Estimates for ideal, clean interfaces

At the estimated r2SCAN+rVV10 level, the ZrTe3(10-1)/AgAlTe2(101) interface (remark: this method failed a lab check: work of separation) shows an interfacial work of separation of 0.41 J m-2.